# Surrogate-model predictions for materials that may not exist (not simulated directly)

Task: estimate the ML-G0W0 with spin-orbit coupling result for Bi2WO7 [P2].
Answer: estimated bandgap energy 2.17 eV

Q: What does ML-HSE give for KGdPtO3 [C2/m]?
A: The estimated bandgap energy is 2.39 eV.